Crystal  Space group  Case  Theory  Lattice thermal conductivity κ$_{pure}$ of isotopically pure material [W/(m K)]
GaErO$_3$  Pnma, orthorhombic  at a temperature of 300 K  ML-r2SCAN  6.7